Machine-learning estimates, not calculations

compound; space group; case; theory; result
wurtzite ZnO; -; C on O's site next to interstitial Mn; estimated HSE06; stabilization energy of the pair in C_O(0) + Mn_i(+1) → C_O–Mn_i(+1) 1.98 eV
monoclinic HfO2; P21/c; Si on Hf's site next to interstitial Co; ML-HSE06; binding energy (Fermi level at the host's own trapped hole's level) 0.76 eV
α-GaN; -; La_Ga-Li_i pair; ML-estimated HSE06; binding energy for La_Ga(0) + Li_i(+1) → La_Ga–Li_i(+1) 0.19 eV
α-Al2O3; -; Ba_Al-Fe_Al pair; ML-predicted HSE06; binding energy (positive if they attract) (Ba_Al(+1) + Fe_Al(+2) → Ba_Al–Fe_Al(+3)) 0 eV